Estimates for ideal, clean interfaces

At the ML-predicted r2SCAN+rVV10 level, cubic Na(100) covered by cubic NbC(100) shows a work of separation of 0.76 J/m². At the ML-predicted r2SCAN+rVV10 level, tetragonal Ni2B(110) covered by cubic NiAl(111) shows a work of separation of 5.32 J/m². According to ML-predicted r2SCAN+rVV10, a film of Pb(111) on La2SiO5(−101) (X1 oxyorthosilicate type) (remark: this method failed a lab check: a work of adhesion's change between two substrates) has a work of separation of 0.48 J/m². According to ML-predicted r2SCAN+rVV10, cubic NdCd(110) covered by cubic Ag(110) has a work of separation of 2.03 J/m².